Neural-network predictions for real and hypothetical materials.

Formula  Symmetry  Theory  B/G
Sc2InCu3  P4/mmm  ML-r²SCAN  2.12
AlLa4Se3  Pm-3m, cubic  ML-r2SCAN+rVV10  1.81
Rh2Ru4Ni2Co4Ga3  P-3m1, trigonal  ML-r²SCAN  2.24
Sn5RhBa  P4/mmm, tetragonal  ML-r²SCAN  1.87
BaSr4La  C2/m  ML-r²SCAN  1.75
InCr8Ge2  P4_122, tetragonal  ML-r²SCAN  1.212
Ni2MnZr2  Immm, orthorhombic  ML-r²SCAN  3.33
Au6Rh5Pd9Hf10  I4/mmm, tetragonal  ML-r²SCAN  2.73
Lu2Ag5Sb2Ir2  P-31m  ML-r²SCAN  3.52
NbS8P2  Cmce, orthorhombic  ML-r2SCAN+rVV10  1.83
SnMg4F3N8  R-3m, rhombohedral  ML-r²SCAN  1.94
Cr6O5F7  R3, rhombohedral  ML-r2SCAN+U  1.94
GdNi2S3  Cc, monoclinic  ML-r²SCAN  2.57
Ir4MgLa  F-43m, cubic  ML-r²SCAN  4.07
Ta3Te4P2  C2/m  ML-r2SCAN+rVV10  1.46
LiInSn  C2/m  ML-r²SCAN  2.61